Properties predicted by machine learning for possibly hypothetical materials.

[ML-HSE06 hybrid DFT] RbYIn₂Br₆ (R3, no. 146): predicted energy gap = 3.99 eV
[ML-HSE06 hybrid DFT] C7H6ClFN2S (P-1): predicted energy gap = 3.99 eV
[ML-HSE06+D3] NiZrSe5 (Pmn21): predicted energy gap = 0.09 eV
[ML-HSE06 hybrid DFT] Mg₂Al₂HgTe₆ (P-3m1, no. 164): predicted energy gap = 0.93 eV
[ML-HSE06 hybrid DFT] Mg₁₆ThSi₇O₃₂ (I-42m, no. 121): predicted energy gap = 6.20 eV
[ML-HSE06 hybrid DFT] C₁₆H₁₂ClNOS (P-1, no. 2): predicted energy gap = 3.47 eV
[ML-HSE06 hybrid DFT] Ba₅SbAsO₂ (P4/mmm, no. 123): predicted energy gap = 1.08 eV
[ML-HSE06 hybrid DFT] NiMnF₄ (I4₁md, no. 109): predicted energy gap = 4.70 eV
[ML-DD-r2SCANH] K3Rb9Nd4Br6Cl18 (P-1) (remark: 4f levels left out): predicted energy gap = 7.77 eV
[ML-HSEsol] Th₃AsN₃ (R3m, no. 160): predicted energy gap = 1.52 eV
[ML-HSE06 hybrid DFT] Fe5Ta3O15 (C2/c): predicted energy gap = 3.30 eV
[ML-HSE06 hybrid DFT] PbTiS₄ (I-4, no. 82): predicted energy gap = 1.58 eV